We used a machine-learned model to estimate what the named method would give for every value below; these are not calculations or measurements. Some random noise has been added.

For the Sb(0001)-on-YB$_6$(111) interface carrying 5.2 atoms of N per square nanometre (remark: not checked against measurements), estimated DFT-r2SCAN gives the work of separation (relaxed separated slabs minus the joined interface, per unit area, with the impurity on its preferred side) as 0.1 J m-2.
For a layer of Au(001) on a substrate of IrO$_2$(110) with F at 0.44 monolayer coverage sandwiched between them (remark: this method has passed no lab check, and failed one on pairs that react), the relaxed work of separation (cost per unit area of detaching the film, with the impurity on the more favourable face) expected from estimated r2SCAN+rVV10 is 1.47 J m-2.
Question: For silicon-site bismuth paired with platinum at an interstitial site in zinc-blende SiGe (ordered alloy), what is the binding energy (positive if they attract) (between neutral defects) in estimated DFT-HSE06? Answer: 0.66 eV.
Entry for interstitial Hf next to interstitial Na in 2H-MoS2 (P63/mmc): estimated DFT-HSE06 binding energy (positive if they attract) (between neutral defects) = about 1.03 eV.
Using estimated DFT-HSE06, we find that the binding energy (positive if they attract) (between neutral defects) for the C–F complex (C_Ge–F_Ge) in zinc blende Si0.5Ge0.5 (ordered mixed crystal) is 0.67 eV.
For the binding energy (positive if they attract) (between neutral defects) for the zirconium-strontium pair (Zr<sub>i</sub>–Sr<sub>B</sub>) in BN (F-43m, No. 216), the estimated DFT-HSE06 value is about 4.55 eV.
Estimated DFT-HSE06 puts the binding energy (positive if they attract) (between neutral defects) for an iron substitutional on titanium paired with an oxygen monovacancy in anatase titania at 2.8 eV.
With the estimated DFT-HSE06 functional, the association energy (neutral defects, positive if bound) for a rhenium dopant on a zinc site neighboring an interstitial manganese atom in cubic ZnS works out to about 2.42 eV.
Here the work of separation for Ru(0001) bonded to BaO-terminated BaZrO$_3$(001) with B at a coverage of 0.76 ML in between (remark: this method failed a lab check: a work of adhesion's change between two substrates) is given by estimated r2SCAN+rVV10 as 1.8 J m-2.
Modelling the complex formed when the Al_i defect joins a vacancy decorated with one Te on adjacent substitutional sites in Si (remark: all defects neutral) with estimated DFT-HSE06, one finds that the incremental interstitial binding energy is 5.4 eV.
Note on Zr at an interstitial site bound to a vacancy decorated with three Mg on adjacent substitutional sites in diamond-cubic Ge (Fd-3m): trap binding energy (last interstitial only, all species neutral, positive if trapped) with estimated DFT-HSE06 is about 2.5 eV.
With the estimated DFT-HSE06 functional, the binding energy (positive if they attract) (between neutral defects) for a nearest-neighbor Taᵢ–Vac_O pair in C-type Y₂O₃ works out to about 1.04 eV.
Estimated DFT-r2SCAN | C at an interstitial site at an interface site in the PtIn$_2$/Si(111) stack (remark: an idealized interface) | interface segregation energy (lowest-energy interface site minus semiconductor bulk site) | -2.1 eV
At the estimated DFT-r2SCAN level, the relaxed separation energy per unit area for Rh(111) in contact with Si-terminated La$_2$SiO$_5$(010) across an interface containing F at a dose of 1.1e15 cm^-2 (remark: not checked against measurements) is 0.9 J m-2.
For the Cu_i-Au_Ti associate in tetragonal strontium titanium trioxide (No. 140), the Eb (positive = bound) for neutral defects expected from estimated DFT-HSE06 is 2.4 eV.
The table lists the estimated DFT-r2SCAN solute segregation energy (energy with the dopant at its preferred interface site less that with it in the semiconductor) for the C$_{49}$-TiSi$_2$/SiGe(110) interface with the Te_Si substitutional defect (remark: an idealized interface) as about -2.2 eV.
In this work, the segregation energy (dopant energy at the best interface site minus that inside the semiconductor) for an interstitial Cl atom at the interface of Si(111) with an overlayer of Ru (remark: an idealized interface) at the estimated DFT-r2SCAN level is -3.5 eV.
Property: binding energy (positive if they attract) (between neutral defects); system: the Bi_Ge–Nb_Ge pair in α-Ge; estimated DFT-HSE06 value: 1.0 eV.
